{"compound": "TaCoTe2", "space_group": "P21/c", "method": "ML-DFT (r2SCAN)", "volume [Å³ per atom]": 24}
{"compound": "SnZnSbP", "space_group": "Cc", "system": "at 300 K", "method": "ML-r2SCAN+rVV10", "lattice thermal conductivity (c) [W/(m K)]": 15}